Surrogate-model predictions for materials that may not exist (not simulated directly).

[ML-DFT-r2SCAN] VSi₂ contact on AlGaAs₂ (001): interface energy E_int = 1.73 J m-2
[ML-DFT-r2SCAN] Pd₂Ga contact on diamond (100): interface energy E_int = 4.70 J m-2
[ML-DFT-r2SCAN] NbAl₃ contact on CdTe (001): interface energy E_int = 1.25 J m-2
[ML-DFT-r2SCAN] VP on ZnO(10-10): interface energy E_int = 1.10 J m-2
[ML-DFT-r2SCAN] ScIr on InGaP2(110): interface energy E_int = 0.32 J m-2
[ML-DFT-r2SCAN] IrGe contact on β-Ga₂O₃ (010): interface energy E_int = 1.57 J m-2
[ML-DFT-r2SCAN] Yb on InP(001): interface energy E_int = -2.75 J m-2
[ML-DFT-r2SCAN] ErGa2 on InAlP2(110): interface energy E_int = 0.14 J m-2
[ML-DFT-r2SCAN] YRh₅ contact on β-Ga₂O₃ (001): interface energy E_int = -0.09 J m-2
[ML-DFT-r2SCAN] Ho contact on GaN (0001): interface energy E_int = -3.29 J m-2
[ML-DFT-r2SCAN] LuSi on β-Ga2O3(100): interface energy E_int = -4.46 J m-2
[ML-DFT-r2SCAN] IrSi contact on Ga₂AsSb (001): interface energy E_int = 1.15 J m-2
[ML-DFT-r2SCAN] Lu₅Si₃ contact on GaAs (100): interface energy E_int = -0.59 J m-2
[ML-DFT-r2SCAN] V₃Sb contact on SiGe (110): interface energy E_int = 0.82 J m-2
[ML-DFT-r2SCAN] WRh₃ contact on 3C-SiC (100): interface energy E_int = 1.39 J m-2
[ML-DFT-r2SCAN] Er5Ga3 on c-BN(001): interface energy E_int = 2.40 J m-2
[ML-DFT-r2SCAN] NbCrN contact on AlGaN₂ (0001): interface energy E_int = -0.09 J m-2
[ML-DFT-r2SCAN] NbPd₃ contact on CdTe (001): interface energy E_int = 0.65 J m-2
[ML-DFT-r2SCAN] Zr3Cu4Si2 on SiGe(110): interface energy E_int = 0.61 J m-2
[ML-DFT-r2SCAN] ScNiSi contact on Si (110): interface energy E_int = 0.84 J m-2
[ML-DFT-r2SCAN] Ti₂Ga contact on Ge (100): interface energy E_int = 0.45 J m-2
[ML-DFT-r2SCAN] NiAs₂ contact on GaAs (100): interface energy E_int = 1.08 J m-2
[ML-DFT-r2SCAN] BaSi contact on F-terminated diamond (100): interface energy E_int = -3.54 J m-2
[ML-DFT-r2SCAN] Nb₃Pt contact on GaN (0001̄): interface energy E_int = 0.90 J m-2